Estimates for ideal, clean interfaces

Task: estimate the surrogate r2SCAN+rVV10 result for hexagonal GaN(101̄0) covered by trigonal CaMg₂Sb₂(101̄1).
Answer: work of separation 1.08 J/m²

Task: estimate the surrogate r2SCAN+rVV10 result for rhombohedral Ca₂AsI(0001) covered by trigonal BaMg₂P₂(0001).
Answer: work of separation 0.25 J/m²

Task: estimate the surrogate r2SCAN+rVV10 result for TiO₂(100) (P4₂/mnm) covered by hexagonal BaAg₅(101̄0) (remark: this method failed a lab check: work of separation).
Answer: work of separation 1.31 J/m²

Q: What does surrogate r2SCAN+rVV10 give for Im-3m W(110) on Pnma BaCl2(001) (remark: this method failed a lab check: work of separation)?
A: The work of separation is 0.66 J/m².